These calculated values have been blurred a little, so none is exact

ferroelectric orthorhombic hafnium oxide, H_i–C_O by approximate HSE06 → association energy (energy cost of separating the pair) for (C_O–H_i)⁺ from C_O⁰ + H_i⁺ 1.5 eV
4H-SiC (P63mc), N on C's site next to a vacancy of C by approximate HSE06 → association energy (energy cost of separating the pair) for (N_C–V_C)²⁺ from N_C⁺ + V_C⁺ -0.28 eV